SrS2O5 [P-1, triclinic]
functional: ML-r²SCAN
hole effective mass: 6.6 m₀